Predictions of a model fitted to DFT (not simulated directly)

crystalline W3AlN4/a-Al2O3, with 7 interfacial O atoms per nm² by ML-r2SCAN (remark: a learned potential made the glass) => unrelaxed W_sep 3.8 J m-2
crystalline Ta3Ni/a-Al2O3 by ML-r2SCAN (remark: a learned potential made the glass) => unrelaxed W_sep 3.3 J m-2